| Crystal | Symmetry | System | Method | Remark | Result |
|---|---|---|---|---|---|
| BaGe₂Br₆ | C2/m | - | ML-HSE06 | - | estimated bandgap energy 3.31 eV |
| Hf₀.₈₃Sr₀.₁₇O₁.₀₅N₀.₅₂ glass | - | - | ML-r2SCAN+rVV10 | a learned potential made the glass | ΔEf -2.99 eV per atom |
| amorphous As46Sb18S20Se16 | - | - | ML-r2SCAN+D3 | a learned potential made the glass | formation energy E_f 0.00 eV per atom |
| Ca(111) on SrO-ended SrTiO3(001) (cubic perovskite structure) | - | - | ML-r2SCAN+rVV10 | this method failed a lab check | reversible work per unit area to separate the interface into two free surfaces 1.20 J/m² |
| Cs₇AsTe₂ | P2₁/m | (011) facet, from the bulk band edges | ML-HSE06 | - | ionization potential 2.08 eV |
| K4FeTe3 | P21/m | (100) surface, from the bulk band edges | ML-HSE06 | - | ionization potential 3.48 eV |
| HfAlTe₃ | P2₁ | - | ML-HSE06 | without LO-TO splitting | highest optical phonon frequency at Γ 362 cm⁻¹ |
| GaCoEr | P3m1 | (101̄2) facet | ML-r²SCAN | - | E_vac − EF 3.63 eV |
| NaZn(BH4)3 | P21/c | - | ML-HSE06 | - | estimated bandgap energy 7.33 eV |
| amorphous La53Bi27N20 oxynitride with 21% N | - | - | ML-r2SCAN+rVV10 | a learned potential made the glass | Young's modulus E 59 GPa |
| Ti₂C | P3̄m1 | - | ML-PBEsol | - | formation enthalpy -0.67 eV per atom |
| SnY₂LiRb₃Cl₁₂ | P312 | (101̄0) facet, from the bulk band edges | ML-r2SCAN+rVV10 | - | ionization potential 6.00 eV |
| GeS₂ | P4₂/nmc | S-site Cl | ML-r2SCAN+rVV10 with HSE06 band edges | further charges may be stable | ε(+/0) − Ev 1.35 eV |
| InNaFr₂Br₆ | Fm3̄m | - | ML-r2SCAN+rVV10 | - | estimated bandgap energy 2.44 eV |
| Ti₃Ir/InGaAs₂(110) Schottky contact | - | - | ML-r2SCAN with HSE06 band edges | this method failed a lab check | Schottky barrier height for electrons -0.16 eV |
| Nb₃Sc₄Y₈ | Ima2 | - | ML-r²SCAN | - | modulus of rigidity 27.2 GPa |
| Cu₇CaSb₁₁Te₁₄S₇ | Pnma | - | ML-r2SCAN+rVV10 | - | bulk modulus K 38.3 GPa |
| Sr2ScGaS5 | Cmc21 | Li on Sr's site, in the growth that favours it most | ML-r2SCAN with HSE06 band edges | further charges may be stable | E_form (EF at midgap) 0.48 eV |
| WYN₂ | P6₃/mmc | (0001) facet | ML-r²SCAN | - | surface energy per unit area 1.93 J/m² |
| Li6HgCl8 | P-1 | - | ML-r2SCAN+U | without LO-TO splitting | highest optical phonon frequency at Γ 356 cm⁻¹ |
| Fe₂Ra₂O₅ | P2₁/c | - | ML-r²SCAN | without LO-TO splitting | highest optical phonon frequency at Γ 699 cm⁻¹ |
| PdK₂Sb₂ | Cmcm | - | ML-r2SCAN+rVV10 | - | formation enthalpy -0.55 eV per atom |
| UCdBa₂O₆ | Pbcm | - | ML-r²SCAN | - | electronic dielectric constant 4.31 |
| Ba2CaF8 | Cm | - | ML-r²SCAN | - | electronic dielectric constant 3.02 |